Surrogate-model predictions

garnet Y3Al5O12 (Ia-3d), diffusion of interstitial germanium, doubly positive by ML-HSE06 => migration barrier 1.03 eV
rock-salt MgO (Fm-3m), migration of the Ge_Mg–V_Mg pair, doubly negative by ML-HSE06 => migration barrier 2.18 eV
fcc Au (Fm-3m), migration of the Zn_Au–V_Au pair by surrogate r²SCAN => migration barrier 0.59 eV
CoSi2 (Fm-3m), Zr migration by the vacancy mechanism, fluorite-type, on Si's site, paired with a vacancy of Si by estimated r²SCAN => migration barrier 2.21 eV
zinc-blende GaP (F-43m), diffusion of interstitial arsenic, singly negative by surrogate r²SCAN => migration barrier 0.82 eV
monoclinic ZrO2 (P21/c), migration of the Mo_Zr–V_Zr pair, doubly negative by ML-HSE06 => migration barrier 3.26 eV
bixbyite Sc2O3 (Ia-3), diffusion of interstitial lanthanum, triply positive by ML-estimated r²SCAN => migration barrier 2.31 eV
hcp Co (P63/mmc), migration of the P_Co–V_Co pair by surrogate r²SCAN => migration barrier 0.82 eV